Predictions of a model fitted to DFT for known or invented materials (not first-principles results)

Q: What does ML-r²SCAN+rVV10 and PBEsol+U give for Ba2CrSe4 (Pnma)?
A: The static dielectric constant is 19.